Neural-network predictions for real and hypothetical materials.

Crystal, Symmetry, Case, Method, Remark, Result
Hf2N4Ti, P-3m1, boron on the nitrogen site, "an ML model of the study of a defect (r2SCAN, against HSE06's band edges)", further charges may be stable, "formation energy of the defect with the Fermi level at mid-gap, under growth conditions that favour it 2.95 eV"
Cu2Ga2SeTe3, Fmm2, "promethium on the gallium site, under the most favorable growth conditions for the defect", ML-r2SCAN with HSE06 band edges, further charges may be stable, formation energy (E_F = E_g/2) 1.81 eV
AlCdCuTe3, Cm, "indium on the tellurium site, under the most favorable growth conditions for the defect", ML-r2SCAN+rVV10 with HSE06 band edges, further charges may be stable, formation energy (E_F = E_g/2) 2.29 eV
O3Sn2Sr, C2/c, "yttrium on the tin site, under the most favorable growth conditions for the defect", ML-r2SCAN with HSE06 band edges, further charges may be stable, formation energy (E_F = E_g/2) 1.69 eV
Al2BaO7Sb2, R32, "nitrogen on the oxygen site, under the most favorable growth conditions for the defect", ML-r2SCAN with HSE06 band edges, further charges may be stable, formation energy (E_F = E_g/2) 3.41 eV
MgTe, P63/mmc, "Br on Te's site, in the growth that favours it most", ML-r2SCAN+rVV10 with HSE06 band edges, further charges may be stable, formation energy (E_F = E_g/2) -0.39 eV
La2ZnTiO6, P21/c, "F on O's site, in the growth that favours it most", ML-r2SCAN with HSE06 band edges, further charges may be stable, formation energy (E_F = E_g/2) 0.01 eV
RbTiO3, P-1, "O vacancy, in the growth that favours it most", ML-r2SCAN with HSE06 band edges, further charges may be stable, formation energy (E_F = E_g/2) 0.37 eV